Values estimated by a neural network for materials that may not exist (not first-principles results):

When a-SiO2/a-HfO2 (oxide layer: 75% Gd + 25% U) is calculated with ML-r2SCAN (remark: a learned potential made the glass; this method failed a lab check; the HfO2 is largely crystalline), the change in threshold voltage is -0.31 V. When Hf4AlIn13Pt6 [Im-3m] is calculated with ML-r2SCAN, the plasma frequency ωp is 2.6 eV. We ran ML-r2SCAN+U on Sn4GeV2O15 [C2/c] and found that its compression modulus is 177 GPa. We ran ML-r2SCAN on Sc5CuAu4 [P4/mmm] and found that its predicted band-gap energy is 0.0 eV. We ran ML-HSE06 on the point defect Sb_{Se} in LiSeH [Ama2] (remark: further charges may be stable) and found that its charge-state transition level (0/+) referenced to the VBM is 1.3 eV. When a-Fe0.83Ge0.03P0.14 is calculated with ML-r2SCAN (remark: a learned potential made the glass), the ρ is 7.3 g/cc. We ran ML-r2SCAN on a-Co0.72Zr0.28 (remark: a learned potential made the glass) and found that its energy of formation ΔEf is -0.1 eV atom⁻¹. We ran ML-r2SCAN+rVV10 with HSE06 band edges on the Cr(110)/monolayer HfSe2 contact (remark: this method failed a lab check) and found that its electron barrier height is 0.3 eV. When Mg3TlV16O36 [P1] is calculated with ML-HSE06, the predicted band-gap energy is 1.9 eV. We ran ML-r2SCAN+rVV10 on Y2AlSb3O12 [P21/c] and found that its electron effective mass m* is 0.4 m_0. When Pt(CH4N2S)2(SCN)2 [P-1] is calculated with ML-r2SCAN+rVV10 and HSE06, the high-frequency relative permittivity is 4.0. We ran ML-HSE06 with spin–orbit coupling on the InxGa1−xP (x = 0.4375)/AlxGa1−xAs (x = 0.0625) heterojunction (substrate: Si0.75Ge0.25(001)) (remark: this method failed a lab check) and found that its CBM of Al0.0625Ga0.9375As relative to In0.4375Ga0.5625P is 0.0 eV. We ran ML-r2SCAN on a dilute Cr solute in Ru [P63/mmc] and found that its enthalpy of solution from the pure element is 0.2 eV. We ran ML-r2SCAN on the point defect V_{O}[0] in NaCoGe2O6 [C2/m] (oxygen-rich environment) and found that its defect formation energy is 3.7 eV. We ran ML-r2SCAN on Sr2Ta2Ga2H8C6O15 [P21/c] and found that its lattice contribution to the thermal conductivity at room temperature (directional average, single isotope per element, r2SCAN + BTE) is 1.3 W/m·K. We ran ML-r2SCAN on Ra2TiSi2O8 [P4bm] (remark: without LO-TO splitting) and found that its highest optical phonon frequency at Γ is 1058 cm-1.